Properties predicted by machine learning for possibly hypothetical materials (not first-principles results).

crystal, space group, functional, reflectance (650 nm) [%]
Sr₆C₂OAs, Fm3̄m, ML-r2SCAN+rVV10, 19.2
Ti₁₀Nb₄Ga, C2/m, ML-r2SCAN, 59.8
Mg₃PtN, Pm3̄m, ML-r2SCAN, 45.4
Pd₄Ag₃Fe, I4/mmm, ML-r2SCAN, 64.4
Li₂Sc₃ZnNi₂Pt₄, P4/mmm, ML-r2SCAN, 62.9
Al₁₄Zn₆GaRu₃, Cmmm, ML-r2SCAN, 56.5
PuRh₂Ga₂, I4/mmm, ML-r2SCAN, 56.1
Zr6Ni7Sn6, P3m1, ML-r2SCAN, 49.7
Ca₂Ni₄RuCo, P3̄m1, ML-r2SCAN, 58.6
TiVW, Imma, ML-r2SCAN, 61.6
LaAg₂Al₄, Cmmm, ML-r2SCAN, 67.4
Gd₃Y₃Al₂Ga₂, I4/mmm, ML-r2SCAN, 54.3
Ba₂CaCu, P4/mmm, ML-r2SCAN, 57.0
RuPt₂Zn, Cmmm, ML-r2SCAN, 69.5
Ba₂ZnHf₄Al₃, P4̄m2, ML-r2SCAN, 52.4
Ti₂FeCd₂, I4/mmm, ML-r2SCAN, 57.0